CuIrRh in I4mm was studied in ML-r²SCAN, where its estimated band gap with spin-orbit coupling equals 0.00 eV.
YLiF7 in Imma was studied in ML-HSE, where its estimated band gap with spin-orbit coupling equals 2.99 eV.